The numbers that follow are not calculations or measurements: all are machine-learned estimates of what the specified method would give. Some random noise has been added.

In this work, the separation energy per unit area (after relaxation, impurity kept on the side that minimizes the energy) for an overlayer of CuAu(101) on tetragonal zirconia-type ZrO₂(001) with 3/4 ML of boron at the buried interface (remark: this method failed a lab check: a work of adhesion's change between two substrates) at the estimated r2SCAN+rVV10 level is 1.7 J/m².
The estimated r²SCAN interface segregation energy (referenced to the dopant inside the semiconductor, negative if the best interface site attracts it) for the boron interstitial placed at the HfNi₂Si₂-on-Si(001) interface (remark: an idealized interface) is about -3.2 eV.
With the estimated r²SCAN functional, the best-site segregation energy for phosphorus on a host lattice site in the interfacial region of a-Ta₀.₇La₀.₃O₂.₂/Si(001) (remark: an idealized interface; a learned potential made the glass) works out to -0.3 eV.
The work of separation (relaxed, with the impurity staying on whichever surface gives the lower energy) that estimated r2SCAN+rVV10 assigns to an interface holding fluorine at a coverage of 0.53 ML between Re(0001) and Mo₂N(001) (remark: this method has passed no lab check, and failed one on pairs that react) is 1.1 J/m².
Density functional theory with estimated HSE puts the E_bind (energy released on pairing) for neutral pair from neutral constituents for the As-Te pair (As_N–Te_N) in wurtzite GaN (P63mc, #186) at 0.43 eV.
When a defect pair of Fe in an interstitial position and a F-on-Ge substitution in zinc-blende GeSi (chemically ordered alloy) is treated with estimated HSE, the binding energy (positive if they attract) (between neutral defects) is 2.55 eV.
Within estimated r²SCAN, the work of separation for the Sn(100)/ZrN(001) interface after the addition of 8.6 atoms of hydrogen per square nanometre (remark: not checked against measurements) comes to about 0.6 J/m².
For the complex formed by Ti at an interstitial site and F at an interstitial site in α-tin(II) oxide, the complex binding energy (energy released on pairing) for neutral pair from neutral constituents expected from estimated HSE is about 1.3 eV.
The binding energy of the complex for neutral defects (positive means attraction) for the W_Ge-Cl_Ge complex in Ge, according to estimated HSE, is 1.5 eV.
In this work, the complex binding energy (positive means attraction) for neutral pair from neutral constituents for Bi on As's site next to Si on As's site in CuAu-I ordered InGaAs2 (P-4m2, an ordered alloy) at the estimated HSE level is 0.2 eV.
Checked the estimated HSE binding energy for neutral defects (energy released on pairing) for a complex of a fluorine atom occupying an oxygen lattice site and a palladium atom occupying an aluminum lattice site in theta-Al₂O₃ and got 2.0 eV.
Within the estimated HSE approximation, the complex binding energy (positive if bound) for neutral defects for C on Zn's site next to interstitial B in wurtzite ZnO (P63mc) takes the value 2.4 eV.
System: a pair made of the Li interstitial and substitutional B on the Cu site in cuprite Cu₂O; functional: estimated HSE; binding energy of the complex (positive = bound) for neutral pair from neutral constituents: about 2.3 eV.
Estimated HSE puts the pairing energy for neutral pair from neutral constituents (> 0 is attractive) for a Se-on-C substitution neighboring a C self-interstitial in zinc blende silicon carbide at 0.8 eV.
Estimated HSE predicts the binding energy (energy released on pairing) for neutral defects for the Sc–Au complex (Scᵢ–Auᵢ) in zinc-blende Si₀.₅Ge₀.₅ (chemically ordered alloy) to be about 1.60 eV.
For the binding energy (positive if they attract) (between neutral defects) for the Wᵢ–Au_Si complex in HfSiO₄ (I4₁/amd), the estimated HSE value is about 7.3 eV.
